At the ML-DFT-r2SCAN level, the interchange of one In atom and one Ni atom in InNiIO6 in #102 (charge: 0) shows an energy to exchange two nearby atoms of 0.29 eV.
According to ML-DFT-r2SCAN, the interchange of one Zr atom and one Zn atom in ZrZnN2 in #33 (charge: 0) has an energy to exchange two nearby atoms of 1.45 eV.
According to ML-DFT-r2SCAN, the interchange of one Mg atom and one Zr atom in Zr2InMgN4 in #74 (charge: 0) has an energy to exchange two nearby atoms of -0.64 eV.
At the ML-DFT-r2SCAN level, the interchange of one Cu atom and one Sn atom in Sn3CuZr5 in #193 (charge: 0) shows an energy to exchange two nearby atoms of 1.40 eV.